{"formula": "ordered Sr0.5Ca1.5Ge", "sg": "Pmc2_1", "case": "Sb-for-Ge substitution (Sb_Ge)", "xc": "ML-r2SCAN with HSE06 band edges", "remark": "further charges may be stable", "(+1/0) defect level above the top of the valence band [eV]": 0.79}